Approximate values: calculated results with some random noise added.

According to approximate PBE0, the acceptor ionization energy (0/-) for the C(O)–Sr(Hf) center in ferroelectric orthorhombic hafnium dioxide equals 3.71 eV.
For a system consisting of the B(Mg)–Ti(Mg) center in periclase (magnesium monoxide) (remark: B_Mg–Ti_Mg can rearrange into a lower defect), the approximate HSE06 ε(2+/+) − E_v is 5.21 eV.
Approximate r2SCAN puts the ε(2-/3-) − E_v for C on Si's site next to a vacancy of O in α-quartz SiO2 (P3221) (remark: some electrons of C_Si–v_O(-3) may be the host's own; C_Si–v_O(-3) may not be converged) at 6.9 eV.
Based on approximate r2SCAN, the ε(0/2-) − E_v for the Ga(Mg)–N(O) center in periclase (magnesium monoxide) is estimated at about 5.87 eV.
For the Mg(Ga)–V(Ga) center in wurtzite gallium mononitride (remark: the host may rearrange around Mg_Ga–v_Ga(0); Mg_Ga–v_Ga can rearrange into a lower defect), the acceptor ionization energy (0/-) at the approximate HSE06 level of theory is 1.35 eV.
For the ε(4+/3+) − E_v for the C(O)–Cl(O) center in corundum (aluminium oxide) (remark: C_O–Cl_O(+4) may not be converged; the host may rearrange around C_O–Cl_O(+3); the host may rearrange around C_O–Cl_O(+4)), the approximate HSE06 value is 2.40 eV.
